Estimates, from a fitted model

For each compound: ML-estimated static relative permittivity; ML-estimated bulk modulus B [GPa]; ML-estimated enthalpy of formation [eV/at.]; ML-estimated optical dielectric constant
PbGeTe0.95Se0.05O6 | 21.3 112 -1.5 4.27
Ce0.018Sr2HoNb0.85Ta0.15O6.036 | 28.3 142 -3.4 4.18
Yb3Fe5O12 | 19.0 155 -2.5 4.99
BaLiTaSe4 | 11.3 22.8 -1.4 5.6
Ca4Ti3O10 | 175 161 -3.4 4.91
Ca4AlBi3S10 | 30.4 47.1 -1.4 7.1
BaNd2CdS5 | 19.2 62 -2.0 6.2
SrSi2PbO6 | 13.2 77 -2.8 3.32
Ba1.92Pr0.04Ce0.016La0.024MgGe2O7 | 8.9 84 -2.7 2.91
Ba2(Se2O5)(SeO3) | 9.6 35.0 -1.9 3.15
LiTi2BiO6 | 78 101 -2.6 5.3
Pr2MnCoO6 (P2_1/c) | 18.0 161 -2.8 5.6
Sc2FeSe4 | 14.3 66 -1.4 7.5
LaZrTaO6 | 38.0 141 -3.6 4.51
ordered Zr0.125Ti0.875O2 | 57 186 -3.3 6.0
Dy0.99Ca0.01MnO3 | 17.6 173 -3.0 5.4
Ca2.88Ni0.12Al2Si3O12 | 8.1 169 -3.4 2.93
CaGd2Mn3Ga2O10 | 16.6 148 -2.8 4.10
ZnN2O6 | 5.3 27.1 -0.63 2.63
Cs6PrB3Pb4O13 | 15.2 33.8 -2.1 3.55
Ba3O9PbRu2 | 30.2 101 -2.1 6.4
Ce0.3Sm0.7O1.75 | 20.4 140 -3.7 4.35
RbAs2PO8 | 8.0 47.6 -1.9 2.78
NaBP4O8 (Cmcm) | 6.0 27.5 -2.2 2.64
NiAg1.8Rb0.2O2 | 13.4 107 -0.69 5.9
NaSn2P3O12 (C2/c) | 7.4 77 -2.4 2.64
Sr2NdSbO6 | 17.1 135 -3.0 3.74
Ge3As2O9 | 7.5 33.7 -1.7 3.34
NaZnVO4 | 8.1 61 -2.2 3.36
KAgS2O7 | 7.9 32.6 -1.6 2.59
YSbO4 (I41/amd) | 11.0 145 -2.7 3.52
Ga0.9B0.1N | 10.4 211 -0.73 5.1